| compound | method | remark | work of separation [J/m²] |
|---|---|---|---|
| P4/mmm MnIr(110) on I41md TaP(101), fit 2 | ML-r2SCAN+rVV10 | this method failed a lab check | 4.13 |
| orthorhombic BiTaO4(010)/rhombohedral InBO3(10-14) interface | ML-r2SCAN+rVV10 | this method failed a lab check | 0.77 |
| hexagonal AuSn(10-11)/monoclinic Cu2SiS3(010) interface | ML-r2SCAN+rVV10 | this method failed a lab check | 0.86 |
| orthorhombic HfSi2(010)/monoclinic TaON(111) interface | ML-r2SCAN+rVV10 | this method failed a lab check | 2.49 |
| cubic SrO(100)/cubic BP(110) interface | ML-r2SCAN+rVV10 | this method failed a lab check | 0.40 |
| cubic SrF2(111)/tetragonal IrO2(110) interface | ML-r2SCAN+rVV10 | this method failed a lab check | 1.14 |
| tetragonal Ni3P(110)/monoclinic HgCdO2(11-1) interface | ML-r2SCAN+rVV10 | this method failed a lab check | 1.43 |
| cubic Mg2Sn(111)/cubic Ir(111) interface | ML-r2SCAN+rVV10 | this method failed a lab check | 2.50 |